Crystal; Theory; Remark; n-type Schottky barrier height [eV]
Im-3m Nb(110) on P21 HfZrO4(001) [ferroelectric hafnia (100)]; ML-r²SCAN+rVV10 with HSE06 band edges; this method failed a lab check; 1.31
WC(11-20) on a HfS2(0001) substrate; ML-r²SCAN+rVV10 with HSE06 band edges; this method failed a lab check; 0.26